{"compound": "CoO2", "space_group": "C2/c", "method": "ML-r2SCAN+U", "lattice vibrational free energy at 100 K [meV per atom]": 81.6}